Machine-learning estimates, not calculations

At the surrogate r2SCAN+rVV10 level, the PtSn2(111)/Tc(0001) interface shows a work of separation of 2.76 J/m².

At the surrogate r2SCAN+rVV10 level, the Al(111)/Li(111) interface shows a work of separation of 1.43 J/m².

According to surrogate r2SCAN+rVV10, the Zr(0001)/LuIr2(100) interface has a work of separation of 4.46 J/m².

According to surrogate r2SCAN+rVV10, the NiSi(111)/TiW(110) [bcc (110)] interface has a work of separation of 4.38 J/m².

At the surrogate r2SCAN+rVV10 level, Pm-3m Sr3SnO(110) on P-3m1 Ni2In3(01-11) shows a work of separation of 1.08 J/m².

At the surrogate r2SCAN+rVV10 level, the RuO2(110)/CaCN2(01-12) interface (remark: this method failed a lab check: work of separation) shows a work of separation of 0.99 J/m².

According to surrogate r2SCAN+rVV10, the Ti5Si3(10-10)/PdCoO2(0001) interface has a work of separation of 5.77 J/m².

At the surrogate r2SCAN+rVV10 level, the A15 W(111)/TiSi2(001) (Fddd) interface shows a work of separation of 5.17 J/m².